According to ML-r2SCAN with HSE06 band edges, hydrogen at an interstitial site (H_i) in WCrO6 in Amm2, no. 38 (remark: further charges may be stable) has a transition level above valence band (+1/0) of 2.20 eV.

At the ML-r2SCAN+rVV10 with HSE06 band edges level, iron at the nickel position (FeNi) in NiO2 in P-3m1, no. 164 (remark: further charges may be stable) shows a transition level above valence band (+1/0) of 1.27 eV.

According to ML-HSE06, Be on Se's site in Be2PdSe2S in P-4m2 (remark: further charges may be stable) has a transition level above valence band (+1/0) of 0.84 eV.

At the ML-r2SCAN with HSE06 band edges level, hydrogen at an interstitial site (H_i) in Rb2Hf6Sc2PbSe4O25 in P-1, no. 2 (remark: further charges may be stable) shows a transition level above valence band (+1/0) of 2.80 eV.